Neural-network predictions for possibly hypothetical materials.

Calculations on the Sm2AcCsH2O6(10-17) surface (space group R-3m) with ML-r²SCAN (remark: 4f levels left out) yield an ionization potential of 4.36 eV.
With ML-r²SCAN, we obtain for RhLa3O7 (space group Cmcm) a predicted E_gap of 0.08 eV.
Calculations on largely disordered PbZn on amorphous ZrO2 with 2 O/nm² between them with ML-r²SCAN (remark: a learned potential made the glass; this method failed a lab check) yield an effective work function of 4.28 eV.
Calculations on ReCsFrBrCl5 (space group I4mm) with ML-r2SCAN+rVV10 yield an electron effective mass of 5.3 m₀.
Calculations on the LaSc0.25Y0.75O3/PbTiO3 interface, pseudomorphic on KTa0.25Nb0.75O3(001) with an ML model of a dielectric-dependent hybrid + SOC (remark: this method failed a lab check) yield an Ec(PbTiO3) - Ec(LaSc0.25Y0.75O3) of -3.26 eV.
With ML-r2SCAN+rVV10, we obtain for K2PbHfTe4 (space group P2/m) (temperature: 300) a Tr(κL)/3 of the isotopically pure material at 300 K (BTE, r2SCAN functional) of 1.00 W/(m K).
With ML-GGA-PBEsol, we obtain for the AlY3O6(21-34) surface (space group R-3) an ionization potential of 4.70 eV.
With ML-r²SCAN, we obtain for Ra2BaO3 (space group P63/mmc) a predicted E_gap of 2.44 eV.
With ML-r2SCAN with HSE06 band edges, we obtain for the V_O defect in ZrAg2S6O21 (space group P-3) (remark: further charges may be stable) a (+1/0) CTL above the VBM of 0.79 eV.
With ML-r²SCAN, we obtain for KCoAu3C6N6 (space group P312) (remark: without LO-TO splitting) a highest Γ-point phonon frequency of 2296 cm^-1.
With ML-r2SCAN+rVV10, we obtain for amorphous S0.92Al0.08 (remark: a learned potential made the glass) a ρ of 2.05 g/cm³.
Calculations on U3WO12 (space group R-3c) with ML-HSE yield a predicted E_gap of 3.57 eV.
Calculations on K2SnCl6 (space group Fm-3m) with ML-r²SCAN yield a K0 of 15.1 GPa.
With ML-r²SCAN, we obtain for the Ti5Sn3/CdSe(000-1) contact an interfacial energy of -0.35 J/m^2.
Calculations on amorphous Nb0.35Ba0.33La0.32O1.69 with ML-r²SCAN (remark: a learned potential made the glass) yield a static dielectric constant ε0 of 18.3.
With ML-r²SCAN, we obtain for Tl2HgSnTe4 (space group I-42m) a high-frequency relative permittivity of 13.1.